| compound | space group | case | functional | result |
|---|---|---|---|---|
| (30-32) GaIn2Mg6 surface | P-62m | - | ML-DFT (r2SCAN) | WF 3.79 eV |
| BeCdTe2 | I-42d | at 300 K | ML-r2SCAN+rVV10 | phonon thermal conductivity of the isotopically pure crystal 7.0 W m⁻¹ K⁻¹ |